# Values estimated by a neural network for known or invented materials (not first-principles results)

We ran ML-r²SCAN+rVV10 on a NiSi2(111) contact to 1L-SnSe and found that its work of separation without relaxation is 0.98 J/m^2.
We ran ML-r²SCAN+rVV10 on rhombohedral Mn2BiSbCl2O4 (R-3, rhombohedral) and found that its hole eff. mass is 7.1 m_e.
We ran ML-HSE06 on orthorhombic MgAlFeO4 (013) (Imma, orthorhombic) (from the bulk band edges) and found that its VBM depth below vacuum is 6.95 eV.
When Fm-3m VN(100) on P213 ZrOS(100), fit 2 is calculated with ML-r²SCAN+rVV10 (remark: this method failed a lab check), the ideal work of separation is 1.70 J/m^2.
We ran ML-HSE06 on triclinic C10H12BiO2S4 (P-1, triclinic) and found that its predicted E_g is 2.39 eV.
We ran ML-r²SCAN+rVV10 on monoclinic C9H15N9OZn (Cc, monoclinic) and found that its bulk modulus B_0 is 15.4 GPa.
When dilute-limit La incorporation in hexagonal C (P63/mmc, hexagonal) is calculated with ML-r²SCAN+rVV10, the ΔH_sol (elemental solute reference) is 6.91 eV.
We ran ML-r2SCAN on monoclinic H4C20IF15 (P21/c, monoclinic) and found that its hole eff. mass is 6.7 m_e.
When the Sc_Al + Al_Sc antisite pair in orthorhombic ScAlN2 (Pna21, orthorhombic) (charge: 0) is calculated with ML-r2SCAN, the formation energy of a close antisite pair is 0.94 eV.
We ran an ML model of the study of a defect (r²SCAN, against HSE06's band edges) on an interstitial H atom in tetragonal PtS (P42/m, tetragonal) (remark: further charges may be stable) and found that its defect formation energy at mid-gap under the most favorable growth conditions is 0.67 eV.
We ran ML-r2SCAN on tetragonal MnCu5In (I-4m2, tetragonal) and found that its shear modulus G is 45.2 GPa.
When Pt2Ge on AlN(10-10) is calculated with ML-r2SCAN, the interface energy E_int is 1.81 J/m^2.
We ran ML-r²SCAN+rVV10 on monoclinic Ba6Sn4Se7S3 (C2/c, monoclinic) and found that its predicted E_g is 1.44 eV.
When substitutional Li on the Cd site in orthorhombic Cd2TaN3 (Cmc21, orthorhombic) is calculated with ML-r²SCAN with HSE06 band edges (remark: further charges may be stable), the acceptor level (0/-1) above E_v is 0.29 eV.
We ran ML-r²SCAN on a learned potential's paths on diffusion of interstitial Zn in orthorhombic Ba3Ag9Zn2 (Immm, orthorhombic) (path: the easiest) and found that its barrier height for migration is 0.39 eV.
We ran ML-HSE06 on a-Se35Te33Si22Ge10 (remark: a learned potential made the glass) and found that its predicted electronic gap not counting tail states is 1.94 eV.
We ran ML-r²SCAN+rVV10 on Pmc21 AlGaN2(100) [wurtzite (11-20)] on R-3m B6O(01-12) (remark: this method failed a lab check) and found that its ideal work of separation is 3.82 J/m^2.
When a neutral Se vacancy in rhombohedral Hg4TeSe3 (R3m, rhombohedral) (Se-rich chemical potentials) is calculated with ML-r²SCAN+rVV10, the formation energy E_f is 1.27 eV.
We ran ML-HSE06 on a-Si0.64Al0.33La0.03O1.64N0.12 (remark: a learned potential made the glass) and found that its predicted band gap (tail states included) is 5.05 eV.
When orthorhombic In3AsO2S (010) (Pmn21, orthorhombic) (from the bulk band edges) is calculated with ML-r²SCAN+rVV10, the VBM depth below vacuum is 5.73 eV.
We ran ML-r²SCAN+rVV10 with HSE06 band edges on a Ta(100) contact to 1L-WSSe (S side down) (remark: this method failed a lab check) and found that its φ_Bn is 0.71 eV.
We ran ML-RPBE on the (001) surface of CaNiGe (Pnma) and found that its DFT-RPBE adsorption energy E_ads of H is -0.20 eV.
When triclinic LiNiBO3 (P-1, triclinic) is calculated with ML-r²SCANh (remark: without LO-TO splitting), the highest optical phonon frequency at Γ is 1340 cm⁻¹.
We ran ML-r2SCAN on Ca2LuRuO6 (P21/c) and found that its r2SCAN-calculated ε_inf is 5.69.